# Learned estimates of DFT results for materials that may not exist (not calculations)

[ML-r²SCAN+U] ZnCrVO4 in Imma, (011) surface, from the bulk band edges: ionization energy = 3.77 eV
[ML-r²SCAN+rVV10] a-Ga22.6Sn10.9Zn5.4O61.1 (remark: a learned potential made the glass): Young's modulus = 121 GPa